| Crystal | Functional | Remark | Effective gate work function φ_m,eff [eV] |
|---|---|---|---|
| ZrHf on amorphous SiO2 | ML-r2SCAN | a learned potential made the glass; this method failed a lab check | 3.69 |
| crystalline ReW on amorphous Al2O3 | ML-r2SCAN | a learned potential made the glass; this method failed a lab check | 4.56 |
| a-Al2O3 covered by Au3Pt, interfacial oxygen 7 nm⁻² | ML-r2SCAN | a learned potential made the glass; this method failed a lab check | 6.49 |
| a-ZrO2 covered by Be3Pb | ML-r2SCAN | a learned potential made the glass; this method failed a lab check | 3.67 |